* TaPt$_{9}$In$_{2}$ (P4/mmm): ML-r²SCAN bulk modulus 234 GPa
* SrZnGa$_{2}$S$_{5}$ (R$\bar{3}$c): ML-r²SCAN+rVV10 bulk modulus 42 GPa
* Ba$_{3}$VCu$_{3}$Pt$_{3}$Au$_{2}$ (P$\bar{6}$m2): ML-r²SCAN bulk modulus 74 GPa
* PbYCo2C2 (P-3): ML-r²SCAN bulk modulus 110 GPa
* Cl9 O7 Pr6 Ru1 (No. 10): ML-r²SCAN+rVV10 bulk modulus 65 GPa
* Mg$_{2}$CuAu$_{4}$In (R$\bar{3}$m): ML-r²SCAN bulk modulus 107 GPa
* PbScMg$_{4}$O$_{8}$ (R3m): ML-r²SCAN bulk modulus 139 GPa
* TaNiB$_{3}$ (Cmcm): ML-r²SCAN bulk modulus 296 GPa
* NaU2Hf4Se7 (P-6m2): ML-r²SCAN bulk modulus 78 GPa
* Sr$_{3}$CaLaNdFe$_{6}$O$_{16}$ (Pccm): ML-r²SCAN+U bulk modulus 157 GPa
* ordered ZnSn$_{0.5}$Ge$_{0.5}$AsSe (Pmc2$_{1}$): ML-r²SCAN+rVV10 bulk modulus 56 GPa
* Sc$_{24}$Fe$_{15}$Ge$_{4}$Ir$_{5}$ (Immm): ML-r²SCAN bulk modulus 103 GPa
* Sb$_{2}$WO$_{8}$ (I$\bar{4}$2d): ML-r²SCAN+U+rVV10 bulk modulus 135 GPa
* MnPbSeO$_{5}$ (Amm2): ML-r²SCAN+U+rVV10 bulk modulus 67 GPa
* Mn$_{3}$Bi$_{2}$TePd$_{20}$W (P1): ML-r²SCAN bulk modulus 152 GPa
* Sr$_{2}$CuO$_{2}$(O$_{2}$) (P$\bar{1}$): ML-r²SCAN+U bulk modulus 81 GPa